Q: What does ML-r2SCAN give for CoZn<sub>2</sub>O<sub>4</sub> (R3m)?
A: The √⟨v_F²⟩ is 1.39 ×10⁵ m/s.

Task: estimate the ML-r2SCAN result for Rh<sub>7</sub>In<sub>3</sub>Nb<sub>4</sub>MnHf (F-43m).
Answer: P(E<sub>F</sub>) -5 %

Task: estimate the ML-r2SCAN+rVV10 result for SnTlLu<sub>2</sub>SbSe<sub>3</sub> (P4/mmm).
Answer: volumetric mass density 8.09 g/cm3

Q: What does ML-r2SCAN give for SbCoCuZn (F-43m)?
A: The plasmonic FOM (−Re ε/Im ε) at 633 nm is 0.15.

Task: estimate the ML-PBEsol result for Ta8Ir2C7 (P-3m1).
Answer: mean atomic volume 11.9 Å3/atom

Q: What does ML-r2SCAN+rVV10 shifted to the HSE06 gap give for CrSnRb<sub>2</sub>S<sub>4</sub> (Fddd)?
A: The direct absorption edge (α = 10 μm⁻¹) is 2.58 eV.

Task: estimate the ML-r2SCAN result for Mo4ZnC2P (P-6m2).
Answer: elastic anisotropy index Aᵁ 0.269

Task: estimate the ML-r2SCAN+rVV10 shifted to the HSE06 gap result for C<sub>8</sub>H<sub>15</sub>FN<sub>6</sub>O<sub>4</sub>Te (P-1).
Answer: n<sub>∞</sub> 1.75

Q: What does ML-r2SCAN give for Pb<sub>2</sub>V<sub>3</sub>Y<sub>7</sub>N<sub>6</sub> (P4/nmm)?
A: The second-order elastic constant C<sub>12</sub> is 73 GPa.

Task: estimate the ML-r2SCAN result for LaBr<sub>2</sub>F (P2<sub>1</sub>/m).
Answer: r2SCAN gap without SOC 3.96 eV

Task: estimate the ML-r2SCAN result for GaCuMgLa (F-43m).
Answer: DOS at E<sub>F</sub> 0.413 per eV per atom

Task: estimate the ML-r2SCAN+rVV10 result for Fm-3m La(111) on Fm-3m Ga(111).
Answer: junction contact potential -0.97 eV

Q: What does ML-HSE06 give for CsAlTe2 (C2/c)?
A: The estimated energy gap including spin-orbit interaction is 2.81 eV.

Task: estimate the ML-r2SCAN + spin-orbit coupling result for Cs<sub>2</sub>SiP<sub>2</sub> (Ibam).
Answer: r2SCAN E<sub>g</sub> w/ SOC 1.56 eV

Task: estimate the ML-r2SCAN result for PtGe<sub>2</sub>O<sub>6</sub> (P4<sub>2</sub>/mnm).
Answer: mean atomic volume 9.79 Å3/atom

Task: estimate the ML-r2SCAN result for RhAuY<sub>2</sub> (P4/mmm).
Answer: maximum Drude plasma frequency 5.98 eV